- tetragonal SnO₂ (100) on monoclinic PbTi₃O₇ (001): ML-r2SCAN+rVV10 (remark: this method failed a lab check) ideal work of separation (W_sep) 1.30 J/m^2
- α-Ta (100) on MAX-phase Ti₂AlN (0001): ML-r2SCAN+rVV10 (remark: this method failed a lab check) ideal work of separation (W_sep) 4.20 J/m^2
- cubic SiGe (110) on cubic Rb₂SnCl₆ (111): ML-r2SCAN+rVV10 (remark: this method failed a lab check) ideal work of separation (W_sep) 0.46 J/m^2
- orthorhombic SrGd₂O₄ (001) on cubic ZnSe (110): ML-r2SCAN+rVV10 (remark: this method failed a lab check) ideal work of separation (W_sep) 0.79 J/m^2
- cubic ScS (100) on orthorhombic antiperovskite Sr₃SiO (100): ML-r2SCAN+rVV10 (remark: this method failed a lab check) ideal work of separation (W_sep) 0.55 J/m^2
- TiO₂ (100) (P4₂/mnm) on cubic Ge (110): ML-r2SCAN+rVV10 (remark: this method failed a lab check) ideal work of separation (W_sep) 0.76 J/m^2
- trigonal MgI₂ (011̄1) on hexagonal CdS (101̄0): ML-r2SCAN+rVV10 (remark: this method failed a lab check) ideal work of separation (W_sep) 0.41 J/m^2
- α-W (110) on cubic antiperovskite Ca₃PN (110): ML-r2SCAN+rVV10 (remark: this method failed a lab check) ideal work of separation (W_sep) 1.39 J/m^2
- fcc Co (110) on cubic SnF₃ (111): ML-r2SCAN+rVV10 (remark: this method failed a lab check) ideal work of separation (W_sep) 1.02 J/m^2
- cubic YB₁₂ (111) on cubic RbBr (100): ML-r2SCAN+rVV10 (remark: this method failed a lab check) ideal work of separation (W_sep) 0.37 J/m^2
- cubic Sc₃InN (110) on orthorhombic Si₂N₂O (110): ML-r2SCAN+rVV10 (remark: this method failed a lab check) ideal work of separation (W_sep) 2.60 J/m^2
- cubic SrTiO₃ (100) on fcc Au (111): ML-r2SCAN+rVV10 (remark: this method failed a lab check) ideal work of separation (W_sep) 0.91 J/m^2